# Properties predicted by machine learning for known or invented materials

Compound & Space group & Method & Energy change from FM to the most stable non-FM ordering [meV per magnetic atom] \\
\hline
tetragonal Mo2NbTi2 & I4/mmm & ML-r²SCAN+rVV10 & -2 \\
tetragonal InO4V2 & I4_1/amd & ML-r²SCAN+U & -51 \\
GdYTe6 & F-43m & ML-r2SCAN meta-GGA & 0 \\
monoclinic CaFe3O11PSr3 & Pc & ML-DFT (PBEsol) & -160 \\